Estimates, from a fitted model

Parameter used for the barium indium lithium telluride Ba4In5LiTe12 — ML-estimated band-gap energy: 2.2 eV
Parameter used for Pnma CrSI — ML-estimated band-gap energy: 1.7 eV
Parameter used for Tl2.8Rb0.2NbSe4 — ML-estimated band-gap energy: 1.6 eV
Parameter used for the bismuth iridium lead selenide Bi0.05Ir2Pb2.95Se3 (R-3, #148) — ML-estimated band-gap energy: 0.35 eV
Parameter used for AlSe0.84Te0.16 — ML-estimated band-gap energy: 2.2 eV
Parameter used for the terbium praseodymium arsenide Tb0.4Pr0.6As2 — ML-estimated band-gap energy: 0.19 eV
Parameter used for Li7TaGe2Pd2S12 — ML-estimated band-gap energy: 1.9 eV
Parameter used for the cadmium indium bismuth oxide CdInBiO4 — ML-estimated band-gap energy: 2.6 eV
Parameter used for the zinc mercury sulfide Zn0.3Hg0.7S — ML-estimated band-gap energy: 1.7 eV